Surrogate-model predictions

Task: estimate the estimated r²SCAN+rVV10 result for a Nb2B3(111)/FeNi(101) junction.
Answer: work of interfacial separation 3.8 J m⁻²

Q: What does estimated r²SCAN+rVV10 give for a Pd3S(001)/Ba3SnO(110) junction?
A: The work of interfacial separation is 2.2 J m⁻².

Q: What does estimated r²SCAN+rVV10 give for an AlInN2(010) [wurtzite (10-10)]/NiBr2(0001) junction?
A: The work of interfacial separation is 0.4 J m⁻².

Task: estimate the estimated r²SCAN+rVV10 result for a HoTl(110)/CrO2(110) junction.
Answer: work of interfacial separation 3.6 J m⁻²

Task: estimate the estimated r²SCAN+rVV10 result for Cu(111) bonded to Sn-ended Ti2SnC(0001) (remark: this method has passed no lab check, and failed one on pairs that react).
Answer: work of separation (WoS) 2.4 J m⁻²

Q: What does estimated r²SCAN+rVV10 give for an YZn(100)/Ta3I7(001) junction (remark: this method failed a lab check: work of separation)?
A: The work of interfacial separation is 0.9 J m⁻².

Task: estimate the estimated r²SCAN+rVV10 result for a LiZn(100)/BiOCl(001) junction (remark: this method failed a lab check: work of separation).
Answer: work of interfacial separation 0.5 J m⁻²

Q: What does estimated r²SCAN+rVV10 give for a Ti5Si3(10-10)/InGaAs2(100) [zincblende (110)] junction (remark: this method failed a lab check: work of separation)?
A: The work of interfacial separation is 2.5 J m⁻².

Q: What does estimated r²SCAN+rVV10 give for P63/mmc Ti(0001) on P-6m2 NbN(10-11)?
A: The work of interfacial separation is 4.2 J m⁻².

Q: What does estimated r²SCAN+rVV10 give for an YCu5(11-21)/BaCu2Se2(001) junction (remark: this method failed a lab check: work of separation)?
A: The work of interfacial separation is 2.6 J m⁻².

Q: What does estimated r²SCAN+rVV10 give for P42/mnm ZnSb2O6(100) on I41/amd ZrSiO4(110)?
A: The work of interfacial separation is 1.8 J m⁻².

Q: What does estimated r²SCAN+rVV10 give for Fd-3m NdPt2(110) on Pm-3n Nb3Te(110)?
A: The work of interfacial separation is 4.3 J m⁻².

Q: What does estimated r²SCAN+rVV10 give for a Ru(0001)/Ti8Se3(20-1) junction?
A: The work of interfacial separation is 4.9 J m⁻².

Task: estimate the estimated r²SCAN+rVV10 result for a ZrH2(101)/tetragonal BaTiO3(100) junction (remark: this method failed a lab check: work of separation).
Answer: work of interfacial separation 1.7 J m⁻²

Task: estimate the estimated r²SCAN+rVV10 result for P63/mmc Ru(10-11) on Pmmn Ag3Sn(100).
Answer: work of interfacial separation 3.3 J m⁻²

Q: What does estimated r²SCAN+rVV10 give for a HoMg(100)/Li3As(0001) junction (remark: this method failed a lab check: work of separation)?
A: The work of interfacial separation is 1.1 J m⁻².